Surrogate-model predictions

Task: estimate the surrogate r²SCAN+rVV10 result for the cubic Cu3Au(100)/tetragonal Dy2O2Te(102) interface (remark: this method failed a lab check: work of separation).
Answer: work of separation per unit area 1.4 J m⁻²

Q: What does surrogate r²SCAN+rVV10 give for the cubic YNiBi(100)/trigonal HfSe2(0001) interface?
A: The work of separation per unit area is 0.9 J m⁻².

Task: estimate the surrogate r²SCAN+rVV10 result for the orthorhombic CaBr2(110)/cubic ScPdSb(110) interface.
Answer: work of separation per unit area 0.6 J m⁻²

Task: estimate the surrogate r²SCAN+rVV10 result for the orthorhombic KAuO2(001)/tetragonal ZnSnSb2(101) interface.
Answer: work of separation per unit area 0.5 J m⁻²

Task: estimate the surrogate r²SCAN+rVV10 result for the hexagonal C(0001)/cubic LaSn3(111) interface.
Answer: work of separation per unit area 0.4 J m⁻²

Q: What does surrogate r²SCAN+rVV10 give for the cubic RhSi(100)/tetragonal ZnSb2O6(100) interface (remark: this method failed a lab check: work of separation)?
A: The work of separation per unit area is 2.3 J m⁻².

Q: What does surrogate r²SCAN+rVV10 give for P4/mmm MnPd(110) on Pbcn Mo2C(010)?
A: The work of separation per unit area is 3.5 J m⁻².

Q: What does surrogate r²SCAN+rVV10 give for Mo(110) bonded to BaO(110) (remark: this method failed a lab check: a work of adhesion's change between two substrates)?
A: The interface separation energy is 1.5 J m⁻².

Task: estimate the surrogate r²SCAN+rVV10 result for the cubic YPd3(100)/cubic VN(100) interface.
Answer: work of separation per unit area 2.4 J m⁻²

Task: estimate the surrogate r²SCAN+rVV10 result for P63/mmc Ru2B3(10-10) on P63/mmc Zr(10-11).
Answer: work of separation per unit area 5.2 J m⁻²

Q: What does surrogate r²SCAN+rVV10 give for the cubic LaNi2(111)/hexagonal SrPd5(10-10) interface?
A: The work of separation per unit area is 4 J m⁻².

Q: What does surrogate r²SCAN+rVV10 give for the cubic LaMg2(111)/hexagonal Er(0001) interface?
A: The work of separation per unit area is 2.2 J m⁻².

Q: What does surrogate r²SCAN+rVV10 give for the trigonal BaSb2O6(11-20)/orthorhombic Al4CO4(010) interface?
A: The work of separation per unit area is 1.7 J m⁻².

Q: What does surrogate r²SCAN+rVV10 give for the TiSi2(001) [Fddd]/orthorhombic ScSi(010) interface?
A: The work of separation per unit area is 2.5 J m⁻².

Q: What does surrogate r²SCAN+rVV10 give for the orthorhombic Ru2Si(001)/rhombohedral GaGeTe(0001) interface (remark: this method failed a lab check: work of separation)?
A: The work of separation per unit area is 0.8 J m⁻².

Task: estimate the surrogate r²SCAN+rVV10 result for the tetragonal ZrS(001)/tetragonal MgSb2O6(001) interface (remark: this method failed a lab check: work of separation).
Answer: work of separation per unit area 3.4 J m⁻²

Task: estimate the surrogate r²SCAN+rVV10 result for the cubic YZn(111)/orthorhombic SiSe2(010) interface (remark: this method failed a lab check: work of separation).
Answer: work of separation per unit area 2 J m⁻²

Task: estimate the surrogate r²SCAN+rVV10 result for the cubic HoHg(100)/cubic ScN(100) interface (remark: this method failed a lab check: work of separation).
Answer: work of separation per unit area 1.9 J m⁻²

Task: estimate the surrogate r²SCAN+rVV10 result for the tetragonal NbTe4(111)/hexagonal Pm(0001) interface.
Answer: work of separation per unit area 2.2 J m⁻²

Q: What does surrogate r²SCAN+rVV10 give for the rhombohedral GaF3(01-12)/tetragonal Ba2OTe(001) interface?
A: The work of separation per unit area is 0.5 J m⁻².

Q: What does surrogate r²SCAN+rVV10 give for CuPd(110) on LiYF4(112) (scheelite structure) (remark: this method failed a lab check: a work of adhesion's change between two substrates)?
A: The interface separation energy is 0.5 J m⁻².

Q: What does surrogate r²SCAN+rVV10 give for the tetragonal Pt3Ge(101)/tetragonal ZnF2(101) interface (remark: this method failed a lab check: work of separation)?
A: The work of separation per unit area is 0.7 J m⁻².

Task: estimate the surrogate r²SCAN+rVV10 result for Ce(001) bonded to SrO-terminated SrTiO3(001) (remark: this method failed a lab check: a work of adhesion's change between two substrates).
Answer: interface separation energy 1.3 J m⁻²

Task: estimate the surrogate r²SCAN+rVV10 result for the trigonal TiSe2(0001)/trigonal MgCl2(0001) interface (remark: this method failed a lab check: work of separation).
Answer: work of separation per unit area 0.2 J m⁻²